# Output of a DFT surrogate for real and hypothetical materials (not simulated directly)

* Ba₂Zn₃Se₅ (#29), (010) surface plane, from the bulk band edges: ML-r2SCAN meta-GGA E_vac − E_VBM 5.41 eV
* Ba₇B₂Se₆F₈ (#82), (101) surface plane, from the bulk band edges: ML-r2SCAN meta-GGA E_vac − E_VBM 4.50 eV